Estimates, from a fitted model

Columns: ML-estimated shear modulus μ [GPa]; ML-estimated formation enthalpy [eV/atom]
K₈Se, 1.5 -0.40
SiSnTi2, 64 -0.60
Mn₀.₉₈Mg₀.₀₁Ba₀.₀₁C₀.₇Zr₀.₃O₃ (R3̄c, No. 167), 49 -2.20
V₃SiRu, 100 -0.48
TeMo₂O₆, 26 -1.70
BaSmFeNiO₅, 65 -2.54
CsBaF₃, 16 -3.64
VTaMo, 68 -0.11
Al₁₁Ni₂, 50 -0.27
Cr₀.₇₅Mn₀.₂₅CoNi, 90 -0.05
SeW₂, 46 -0.16
K₂FeSe₂, 10 -1.07
Sn2I2O (Cmc21), 10 -0.84
KEuFe₄P₄, 50 -0.73
SrAu₂As₂, 24 -0.55
Ni₄O, 66 -0.32
Ba₃Dy₆H₂O₁₃ (P1̄, No. 2), 59 -3.38
Ge₀.₂Si₀.₇₁₁Mg₂Sn₀.₀₇₉Sb₀.₀₁, 45 -0.27
Zr₂Ni₂Pb, 58 -0.52
CeScGa₂, 38 -0.67
Mg0.3Li14.7Ge4, 23 -0.35
K₂Sn₃, 10 -0.27
Ta₆MgSiC₄, 140 -0.60
Ti6CoAgAs4 (P63/mmc), 70 -0.79
C₆Sn₂H₁₈S, 4.7 -0.06
Cs₂NaP₀.₀₃As₆.₉₇, 8 -0.41
Fe2GaMg2 (Cmmm), 40 -0.11
Ru₀.₉₇V₀.₀₃ (Im3̄m, No. 229), 180 -0.01
Na₃Al₈C₃N₅, 90 -0.87
NbCrS₄, 33 -1.03
NbSbAs2O8, 33 -1.80